Q: What does ML-r2SCAN meta-GGA give for the (010) surface of La3Ag2N (Cmmm)?
A: The work function is 2.78 eV.

Q: What does ML-r2SCAN and r2SCAN+rVV10 give for Ca(OH)Cl·4H$_{2}$O (P$\bar{1}$)?
A: The electronic permittivity is 2.39.

Q: What does ML-HSE06 hybrid DFT give for PtAg$_{6}$Se$_{4}$ (I4/mmm)?
A: The estimated band gap is 0.00 eV.

Q: What does ML-r2SCAN+rVV10 give for amorphous (Ga$_{2}$O$_{3}$)$_{0.755}$(In$_{2}$O$_{3}$)$_{0.132}$(SiO$_{2}$)$_{0.113}$ (remark: a learned potential made the glass)?
A: The Young's modulus is 113 GPa.